ML-r2SCAN+rVV10 shifted to the HSE06 gap predicts that trigonal Cr4Te4I2BrCl [P3] has a refractive index for 589 nm light polarised parallel to the c-axis of 3.04.
ML-r2SCAN shifted to the HSE06 gap + SOC gives tetragonal BiBe4PO [I4mm] a refractive index for 589 nm light polarised parallel to the c-axis of 3.64.
ML-r2SCAN+U shifted to the HSE06 gap gives rhombohedral NiInO3 [R3] a refractive index for 589 nm light polarised parallel to the c-axis of 3.21.
ML-r2SCAN shifted to the HSE06 gap gives tetragonal MgDyLaSrO5 [I4mm] a refractive index for 589 nm light polarised parallel to the c-axis of 2.00.
ML-r2SCAN+U shifted to the HSE06 gap predicts that ScCrO2Cl2 [Pmm2] has a refractive index for 589 nm light polarised parallel to the c-axis of 1.94.
ML-r2SCAN shifted to the HSE06 gap gives orthorhombic MoK2O4 [Fddd] a refractive index for 589 nm light polarised parallel to the c-axis of 1.76.
ML-r2SCAN+rVV10 shifted to the HSE06 gap predicts that Rb2TlIn3Sn3Cl18 [P312] has a refractive index for 589 nm light polarised parallel to the c-axis of 1.89.
ML-r2SCAN shifted to the HSE06 gap predicts that rhombohedral Gd4Ba3O9 [R32] has a refractive index for 589 nm light polarised parallel to the c-axis of 1.99.